Surrogate-model predictions for known or invented materials.

ML-r²SCAN predicts that Au3PdLa2Si4 (R-3c, No. 167) has an unscreened plasma frequency of 4.3 eV.
ML-r²SCAN+rVV10 gives HfSeO (P21/m) (at 300 K) a kL (no isotope scattering) of 9 W m⁻¹ K⁻¹.
ML-r²SCAN and r²SCAN+rVV10 predicts that Fe2S3 (Cmc21, No. 36) has an ε∞ of 9.
ML-r²SCAN gives LuBO3 (I-4, No. 82) a static dielectric constant of 13.
ML-r²SCAN gives V4SnTe8 (F-43m, No. 216) (remark: without LO-TO splitting) an ω_max(Γ) of 246 cm⁻¹.
ML-r²SCAN with HSE06 band edges gives Ba on Cs's site in Cs3ZnH5 (I4/mcm) (remark: further charges may be stable) a (+1/0) thermodynamic transition level above the valence band edge of 3.3 eV.
ML-HSE gives Ta9Y2LaBa6O33 (Cmc21, No. 36) an ε∞ of 4.1.
ML-r²SCANh predicts that Al5Cr3O12 (Ia-3d, No. 230) has a static dielectric constant of 10.
ML-r²SCAN+rVV10 predicts that the YSiO3(0001) surface (P-31m, No. 162) has an ionization potential (IP) of 4.8 eV.
ML-r²SCAN predicts that Cd12As7Te2 (P1, No. 1) has a shear modulus G of 17 GPa.
ML-r²SCAN+rVV10 predicts that Bi2SnCd (I-42d, No. 122) has an unscreened plasma frequency of 0.8 eV.
ML-r²SCAN gives AlSiON glass (23.2 at.% Al, 17.5 at.% Si, 38.6 at.% O and 20.8 at.% N) (remark: a learned potential made the glass) a zero-frequency dielectric constant of 8.
ML-r²SCAN+rVV10 with HSE06 band edges predicts that P on S's site in Ag3NbS4 (P-43m) (remark: further charges may be stable) has a (0/-1) thermodynamic transition level above the valence band edge of 1.0 eV.
ML-r²SCAN with HSE06 band edges gives Na vacancy in Na2CeBiSe4 (P2/m) (remark: further charges may be stable) a (0/-1) thermodynamic transition level above the valence band edge of 0.5 eV.
ML-r²SCAN gives Os2Zr3Y3 (P4/mmm, No. 123) a formation energy of -0.2 eV/atom.
an ML model of the study of adsorption in HSE06 (starting from r²SCAN's structures) predicts that the WMgO4(010) surface (P2/c, No. 13) has a NH3 adsorption energy (HSE06) of -0.9 eV.
ML-r²SCAN+rVV10 with HSE06 band edges predicts that 1L BiOI supported on IrO2(110) (remark: this method failed a lab check) has an n-SBH of 0.0 eV.
ML-r²SCAN predicts that the largely disordered MgRu/HfSiO4 interface (remark: a learned potential made the glass) has a work of separation W_sep without relaxation of 2.7 J/m^2.
ML-r²SCAN with HSE06 band edges predicts that Be5Au on an AlGaN2(10-10) substrate (remark: this method failed a lab check) has an n-SBH of 1.5 eV.
ML-GGA-PBEsol predicts that Cu6GaZn6NbMnGe (Pmn21, No. 31) has a room-temperature resistivity of 32 μΩ cm.
ML-r²SCAN gives Zn3Os on amorphous HfO2 (remark: a learned potential made the glass; this method failed a lab check) an effective workfunction Φ_eff of 3.7 eV.
ML-r²SCAN+rVV10 with HSE06 band edges predicts that tetragonal BaAu2O4(110) on GeC(100) [F-43m] has a hole barrier from the film into the substrate of -0.9 eV.
ML-r²SCAN+rVV10 with HSE06 band edges gives an oP10-CrB4(101)/rock-salt MgO(100) Schottky contact (remark: this method failed a lab check) an n-SBH of 3.6 eV.
ML-r²SCAN gives La2Ni3 on AlGaN2(000-1) an interfacial energy per unit area (γ_int) of 0.2 J/m^2.
ML-r²SCAN gives Ca2HfZrO6 (P42/n) a predicted band gap Eg of 4.6 eV.
ML-r²SCAN+rVV10 gives P-3m1 Cs2PtC2(10-10) on P63/m Nb3Te4(10-10) (remark: this method failed a lab check) an ideal work of separation (W_sep) of 0.7 J/m^2.
ML-HSE gives Li8Mg3Zr3Mn9CdO32 (P21/c) a predicted band gap Eg of 3.0 eV.
ML-DD-RSH-CAM predicts that yttrium substituting for sulfur (Y_{S}) in Al2Cu2TeS3 (C2, No. 5) (remark: further charges may be stable) has a (0/-1) thermodynamic transition level above the valence band edge of 2.1 eV.
ML-r²SCAN, quasi-harmonic to first order predicts that RhB (P63/mmc, No. 194) has a mean linear thermal expansion coefficient at room temperature from r2SCAN of 8 ×10⁻⁶ K⁻¹.
ML-r²SCAN predicts that a neutral vacant zirconium site (Va_{Zr}) in Ga4Nb2Zr (Immm, No. 71) (Zr-rich limit) has a formation enthalpy of 3.1 eV.
ML-r²SCAN predicts that Tc3Bi on amorphous ZrO2 (remark: a learned potential made the glass) has a work of separation W_sep without relaxation of 0.3 J/m^2.
ML-r²SCAN with HSE06 band edges predicts that Ru on Cl's site in ErBi2O4Cl (P4/mmm) (remark: further charges may be stable; 4f levels left out) has a (0/-1) thermodynamic transition level above the valence band edge of 1.9 eV.